Estimates from a network trained on simulations for known or invented materials (not simulated directly):

Task: estimate the ML-G0W0 with spin-orbit coupling result for AlHTe [C2, No. 5].
Answer: estimated band gap 3.2 eV

Q: What does ML-r2SCAN+rVV10 give for AlSi2 [Pmm2, No. 25]?
A: The bulk modulus is 84 GPa.

Task: estimate the ML-r2SCAN result for InRuNi2C [P4/mmm, No. 123].
Answer: plasma frequency 3.6 eV

Q: What does ML-HSE06 give for a native F interstitial in Mg3Ra2F10 [C2/m, No. 12] (remark: further charges may be stable)?
A: The transition level above valence band (0/-1) is 2.3 eV.